Estimates for ideal, clean interfaces

Fm3̄m Ag(111) deposited on I4/mmm Bi₂O₂Se(101) by ML-estimated r²SCAN+rVV10 (remark: this method failed a lab check: work of separation) → work of separation 0.68 J/m²
Fm-3m Al(100) on R-3m LiPb(10-11) by ML-estimated r²SCAN+rVV10 → work of separation 1.09 J/m²
Fm3̄m Rh(111) deposited on P6₃/mmc MnAs(101̄0) by ML-estimated r²SCAN+rVV10 → work of separation 3.04 J/m²
Pm3̄m ScAl₃(110) deposited on P4/mmm MnPt(110) by ML-estimated r²SCAN+rVV10 → work of separation 3.32 J/m²
Fm-3m Yb(110) on Pm-3m FeRh(110) by ML-estimated r²SCAN+rVV10 → work of separation 2.12 J/m²
I4/mmm Pt₂Si(101) deposited on Pm3̄n W(111) by ML-estimated r²SCAN+rVV10 → work of separation 4.99 J/m²
P6₃/mmc NiAs(101̄0) deposited on Cmcm ScSi(010) by ML-estimated r²SCAN+rVV10 → work of separation 2.14 J/m²
Fm3̄m Co₂FeGa(111) deposited on P6̄m2 TaN(112̄0) by ML-estimated r²SCAN+rVV10 → work of separation 4.66 J/m²
CoAl(110) on SiC(110) (zinc blende structure) by ML-estimated r²SCAN+rVV10 (remark: this method failed its lab check) → work of separation 3.05 J/m²
Pm3̄m CoGa(110) deposited on Pm3̄m Na₃OCl(110) by ML-estimated r²SCAN+rVV10 (remark: this method failed a lab check: work of separation) → work of separation 0.54 J/m²
I4₁/amd YSi₂(001) deposited on Im3̄m Li(110) by ML-estimated r²SCAN+rVV10 → work of separation 2.1 J/m²
P6₃/mmc Ru₂B₃(101̄2) deposited on Pm3̄m HoRh(110) by ML-estimated r²SCAN+rVV10 → work of separation 3.84 J/m²
P6₃/mmc Ta₄AlC₃(0001) deposited on Fm3̄m HgPo(110) by ML-estimated r²SCAN+rVV10 → work of separation 2.68 J/m²
P63/mmc NiSb(10-11) on Fm-3m Al(100) by ML-estimated r²SCAN+rVV10 → work of separation 3 J/m²
Fd3̄m LaMg₂(100) deposited on I4/mcm Mo₂B(001) by ML-estimated r²SCAN+rVV10 → work of separation 2.78 J/m²
Pm3̄m TmTl(100) deposited on I4/m Hf₅Te₄(110) by ML-estimated r²SCAN+rVV10 → work of separation 1.76 J/m²